ML estimates for known or invented materials:

- film of Sc₃In on GaSb(001): ML-r2SCAN with HSE06 band edges (remark: this method failed a lab check) barrier height ΦBn 0.2 eV
- film of TiNi on Si(110): ML-r2SCAN with HSE06 band edges (remark: this method failed a lab check) barrier height ΦBn 0.4 eV
- film of C₄₉-TiSi₂ on H-terminated diamond(111): ML-r2SCAN with HSE06 band edges (remark: this method failed a lab check) barrier height ΦBn 4.8 eV
- film of Zr₂Rh on α-Ga₂O₃(0001): ML-r2SCAN with HSE06 band edges (remark: this method failed a lab check) barrier height ΦBn 0.0 eV
- film of AuPb₂ on CdSe(0001): ML-r2SCAN with HSE06 band edges (remark: this method failed a lab check) barrier height ΦBn -0.1 eV
- film of NbRh₃ on β-Ga₂O₃(2̄01): ML-r2SCAN with HSE06 band edges (remark: this method failed a lab check) barrier height ΦBn 0.4 eV
- film of HfGe on AlGaN₂(101̄0): ML-r2SCAN with HSE06 band edges (remark: this method failed a lab check) barrier height ΦBn 1.5 eV
- CaSi on O-terminated diamond(001): ML-r2SCAN with HSE06 band edges (remark: this method failed a lab check) barrier height ΦBn 3.3 eV
- film of PtSn₄ on ZnO(0001): ML-r2SCAN with HSE06 band edges (remark: this method failed a lab check) barrier height ΦBn -0.1 eV
- film of HfC on Si(111): ML-r2SCAN with HSE06 band edges (remark: this method failed a lab check) barrier height ΦBn 0.3 eV
- LuB2 on GaP(001): ML-r2SCAN with HSE06 band edges (remark: this method failed a lab check) barrier height ΦBn 0.9 eV
- film of HfMo₂ on β-Ga₂O₃(100): ML-r2SCAN with HSE06 band edges (remark: this method failed a lab check) barrier height ΦBn 0.2 eV